Output of a DFT surrogate (not simulated directly)

## amorphous Sb26K11As34Ni29
ML-r2SCAN+rVV10 results
remark: a learned potential made the glass
E$_{form}$: -0.15 eV atom⁻¹

## amorphous Si45Ge12S21Se22
ML-r2SCAN+D3 results
remark: a learned potential made the glass
E$_{form}$: -0.26 eV atom⁻¹

## amorphous Co$_{73}$B$_{11}$P$_{16}$ (at.%)
ML-r²SCAN results
remark: a learned potential made the glass
density ρ: 7.96 g/cm³

## Ti$_5$In(001) surface (space group Cmmm, No. 65)
ML-r²SCAN results
E$_{surf}$: 1.79 J/m²